Ba2Sb7Ga (P-4m2); ML-r2SCAN meta-GGA; VLT (10 nm film) 25 %
orthorhombic Sc2PdRu6 (Pbam, #55); ML-r2SCAN meta-GGA; VLT (10 nm film) 14 %